A fitted model's guesses (not simulated directly):

Calculations on germanium carbide (R3m) with ML-r2SCAN yield a frequency of the highest phonon mode of 865 cm^-1.

Calculations on Cu3La4O12Tb (No. 204) with ML-r2SCAN+U yield a frequency of the highest phonon mode of 668 cm^-1.

Calculations on ErPt2Sn4Sr3 (No. 128) with ML-r2SCAN yield a frequency of the highest phonon mode of 180 cm^-1.

With ML-r2SCAN, we obtain for Mg4Si3SnGe (P23) a frequency of the highest phonon mode of 363 cm^-1.

Calculations on Y<sub>2</sub>AgAuS<sub>4</sub> (P-6m2) with ML-r2SCAN yield a frequency of the highest phonon mode of 404 cm^-1.

Calculations on Fr<sub>2</sub>Au<sub>4</sub>S<sub>3</sub> (Pmmn) with ML-r2SCAN yield a frequency of the highest phonon mode of 363 cm^-1.

Calculations on MgNi2SeO6 (P21/c) with ML-r2SCAN+U yield a frequency of the highest phonon mode of 758 cm^-1.

Calculations on Na<sub>2</sub>RhF<sub>6</sub> (P4<sub>2</sub>/mnm) with ML-r2SCAN yield a frequency of the highest phonon mode of 643 cm^-1.

Calculations on Ca<sub>3</sub>LaO<sub>3</sub>Cl<sub>3</sub> (Pnma) with ML-r2SCAN yield a frequency of the highest phonon mode of 551 cm^-1.

With ML-r2SCAN, we obtain for Al(SO<sub>4</sub>)F (C2/c) a frequency of the highest phonon mode of 1309 cm^-1.

Calculations on Sr<sub>4</sub>GeP<sub>4</sub> (P4<sub>2</sub>/nmc) with ML-r2SCAN+rVV10 yield a frequency of the highest phonon mode of 350 cm^-1.

Calculations on Ra4PdO6 (R-3c) with ML-r2SCAN yield a frequency of the highest phonon mode of 512 cm^-1.